Estimated by a model fitted to DFT

| Formula | Symmetry | Case | Functional | Remark | Result |
|---|---|---|---|---|---|
| zinc-blende BAs | - | single Nb atom replacing B adjacent to one Si atom in place of a host B atom | ML-predicted HSE06 | shallow levels aren't counted | transition level above valence band (+2/+1) 0.67 eV |
| ferroelectric orthorhombic HfO2 | - | nearest-neighbour pair of a single Lu atom replacing Hf and Al occupying one Hf site | estimated HSE06 | shallow levels aren't counted | transition level above valence band (+1/0) 0.5 eV |
| wurtzite AlN | P63mc | nearest-neighbor pair of a Li_i interstitial and gallium replacing an aluminum atom | estimated HSE06 | shallow levels aren't counted | transition level above valence band (+1/-1) 5.27 eV |
| 4H-SiC | - | Bi_C substitution paired with Si in place of one C atom | ML-estimated HSE06 | shallow levels aren't counted | thermodynamic charge transition level (+2/+1) from the valence band 0.47 eV |